Rough figures, taken from calculations and perturbed at random.

For a system consisting of La on Al's site next to a vacancy of O in α-Al2O3 (R-3c), the approximate HSE06 hybrid DFT pair binding energy (energy released on pairing) for neutral defects is 1.2 eV.
Modelling a fluorine–carbon defect pair (Fᵢ–C_Ga) in wurtzite gallium nitride (remark: C_Ga–F_i can rearrange into a lower defect; F_i can rearrange into a lower defect) with approximate HSE06 hybrid DFT, one finds that the pair binding energy (energy released on pairing) for neutral defects is 3.68 eV.
According to approximate HSE06 hybrid DFT, the pair binding energy (energy released on pairing) for neutral defects for a silicon–lutetium defect pair (Si_Hf–Lu_Hf) in m-hafnium oxide equals about 0.6 eV.
In approximate HSE06 hybrid DFT, the pair binding energy (energy released on pairing) for neutral defects associated with a scandium–lithium defect pair (Sc_Ga–Li_Ga) in hexagonal gallium nitride is about -0.15 eV.
For the pair binding energy (energy released on pairing) for neutral defects for an oxygen divacancy (v_O–v_O) in zircon-type hafnium silicate, the approximate HSE06 hybrid DFT value is about 0.17 eV.
The pair binding energy (energy released on pairing) for neutral defects that approximate HSE06 hybrid DFT assigns to a hydrogen–hydrogen defect pair (Hᵢ–Hᵢ) in α-tin monoxide (P4/nmm, tetragonal) is 1.28 eV.
In the case of a gallium–gallium defect pair (Ga_Sb–Ga_Sb) in cubic gallium antimonide (remark: Ga_Sb(0) may not be converged), the pair binding energy (energy released on pairing) for neutral defects from approximate HSE06 hybrid DFT is about -0.20 eV.
When a zinc–magnesium defect pair (Zn_In–Mg_In) in bixbyite indium oxide (Ia3̄, cubic) is treated with approximate HSE06 hybrid DFT, the pair binding energy (energy released on pairing) for neutral defects is 1.82 eV.
Evaluating the pair binding energy (energy released on pairing) for neutral defects for an oxygen–chlorine defect pair (O_Se–Cl_Se) in 2H-tungsten diselenide (P6₃/mmc, hexagonal) with approximate HSE06 hybrid DFT gives about 0.2 eV.
Within approximate HSE06 hybrid DFT, the pair binding energy (energy released on pairing) for neutral defects for a fluorine–aluminum defect pair (F_O–Al_Ge) in hexagonal germanium dioxide comes to 4.10 eV.
For a system consisting of Sc on Si's site next to interstitial H in 4H-SiC (P63mc), the approximate HSE06 hybrid DFT pair binding energy (energy released on pairing) for neutral defects is 3.5 eV.
The pair binding energy (energy released on pairing) for neutral defects obtained with approximate HSE06 hybrid DFT for an oxygen–fluorine defect pair (Oᵢ–F_O) in hafnium oxide (Pca2₁, orthorhombic) (remark: the host may rearrange around F_O–O_i(0)) is about 3.6 eV.
The predicted pair binding energy (energy released on pairing) for neutral defects for a carbon–carbon defect pair (C_N–C_N) in beta-silicon nitride, using approximate HSE06 hybrid DFT, is about 2.51 eV.
For a vacancy–phosphorus defect pair (v_Si–P_Ge) in zinc-blende Si₀.₅Ge₀.₅ (an ordered alloy), we find the approximate HSE06 hybrid DFT pair binding energy (energy released on pairing) for neutral defects to be about 1.55 eV.
